Machine-learning estimates for real and hypothetical materials (not calculations)

We ran ML-r2SCAN on orthorhombic Ga9Ru2Y3 [Immm, No. 71] and found that its plasma frequency is 2.6 eV.
When monoclinic BaNiSi [P2_1/c, No. 14] is calculated with ML-r2SCAN, the plasma frequency is 2.0 eV.
When tetragonal Ba5Hg3O [P4/mmm, No. 123] is calculated with ML-r2SCAN+rVV10, the plasma frequency is 2.6 eV.
We ran ML-r2SCAN on Ba2SrAlZn2Au6 [C2/m] and found that its plasma frequency is 3.8 eV.
When monoclinic TeV2 [C2/m, No. 12] is calculated with ML-r2SCAN, the plasma frequency is 1.4 eV.
When tetragonal C2HoMo2Sc2Si2 [P4/mmm, No. 123] is calculated with ML-r2SCAN, the plasma frequency is 3.1 eV.
When CoNi4Pd3 [I4/mmm] is calculated with ML-r2SCAN, the plasma frequency is 6.0 eV.
We ran ML-r2SCAN on monoclinic Co4Ga4Sr2YZn [Cm, No. 8] and found that its plasma frequency is 2.1 eV.
We ran ML-r2SCAN on Tb2TaAl4Cu2 [R3m] and found that its plasma frequency is 2.9 eV.
We ran ML-r2SCAN on tetragonal MnSi2Ti2 [P4/mbm, No. 127] and found that its plasma frequency is 2.9 eV.
We ran ML-r2SCAN on monoclinic Au11MnZr [C2/m, No. 12] and found that its plasma frequency is 4.1 eV.
When tetragonal AlIn3La2Rh4 [P-4m2, No. 115] is calculated with ML-r2SCAN, the plasma frequency is 3.6 eV.
When hexagonal HfOsSi [P-62m, No. 189] is calculated with ML-r2SCAN, the plasma frequency is 3.9 eV.
When Y2Al6O [I4/mmm] is calculated with ML-r2SCAN, the plasma frequency is 4.5 eV.
When rhombohedral N3Na2Rb2 [R-3m, No. 166] is calculated with ML-r2SCAN, from the Fermi surface, the mean plasma frequency is 1.8 eV.
We ran ML-r2SCAN on tetragonal Ca2Ni3RuSn4 [P-4m2, No. 115] and found that its plasma frequency is 3.7 eV.
When tetragonal Cu2LaO4Sb2Se2 [I4/mmm, No. 139] is calculated with ML-r2SCAN+rVV10, the plasma frequency is 2.0 eV.
When tetragonal HfPd2Si4Zr [P4mm, No. 99] is calculated with ML-r2SCAN, the plasma frequency is 4.1 eV.
When rhombohedral Ca2MgZn3 [R-3m, No. 166] is calculated with ML-r2SCAN, the plasma frequency is 5.7 eV.
When orthorhombic C2WZr [Imm2, No. 44] is calculated with ML-r2SCAN, the plasma frequency is 3.1 eV.
We ran ML-r2SCAN on tetragonal In9Sr3Zn2 [I-4m2, No. 119] and found that its plasma frequency is 4.0 eV.
When Sr13In2Cu4Sn3Rh [I4mm] is calculated with ML-r2SCAN, the plasma frequency is 1.8 eV.
When orthorhombic PdPt5Si2 [Pbam, No. 55] is calculated with ML-r2SCAN, the plasma frequency is 2.3 eV.
When HfZr2Rh5 [Pbam] is calculated with ML-r2SCAN, the plasma frequency is 3.1 eV.